1. orthorhombic SrNi2Pd2 (111) surface (Fddd): ML-RPBE adsorption energy of H by RPBE -0.56 eV
2. trigonal NiPd2Si6 (0001) surface (P-3m1): ML-RPBE adsorption energy of OH by RPBE -0.33 eV